| Crystal | Space group | Case | Theory | Remark | Result |
|---|---|---|---|---|---|
| tetragonal RbMgAsO<sub>4</sub> | No. 82 | magnesium on the arsenic site | ML-r²SCAN with HSE06 band edges | further charges may be stable | transition level above valence band (0/-1) 3.02 eV |
| tetragonal BaCu<sub>2</sub>O<sub>4</sub> | No. 88 | - | ML-DFT (r2SCAN) | - | static dielectric constant 12.7 |
| trigonal Cs<sub>2</sub>PrReN<sub>4</sub> | No. 164 | - | ML-DFT (r2SCAN) | - | electronic permittivity by r2SCAN 4.91 |
| orthorhombic YMg<sub>4</sub>Al | No. 21 | - | ML-DFT (r2SCAN) | - | plasma frequency 4.11 eV |
| P-3m1 CaMg2As2(10-11) on Fm-3m PbF2(110) | - | - | ML-r²SCAN+rVV10 | this method failed a lab check | work of separation 0.86 J/m² |
| film of fcc Pt(111) on triclinic In<sub>4</sub>Sn<sub>3</sub>O<sub>12</sub>(001) | - | - | ML-r²SCAN+rVV10 with HSE06 band edges | this method failed a lab check | electron barrier 0.23 eV |
| a-Sn<sub>0.7</sub>Ge<sub>0.21</sub>W<sub>0.09</sub>O<sub>2.09</sub> | - | - | ML-DFT (r2SCAN) | a learned potential made the glass | static dielectric constant 13.2 |
| triclinic U<sub>3</sub>SeO<sub>12</sub> | No. 1 | - | ML-r²SCAN+U | - | static dielectric constant 14.7 |